Estimates, from a fitted model

# ML-estimated melting temperature [K]; ML-estimated Debye temperature [K]; ML-estimated bulk modulus [GPa]; ML-estimated ΔH_f [eV/atom]
Ir0.67Se1.96O0.04: 1308, 259, 94, -0.39
Zr4.311V0.75Ge2.356Co0.583: 2004, 366, 134, -0.78
BaK2I4: 840, 122, 13.2, -1.85
Ca1 Cu1: 847, 238, 35.3, -0.10
Co3Sn1.3In0.7Se2: 1160, 291, 94, -0.29
CsKO (C2/m): 842, 158, 23.8, -1.27